Estimated by a model fitted to DFT

crystal  theory  remark  work of separation [J m-2]
Ta$_5$B$_6$(010) [Cmmm] grown on potassium bromide (110) [Fm-3m]  ML-r2SCAN+rVV10  this method failed a lab check: work of separation  0.58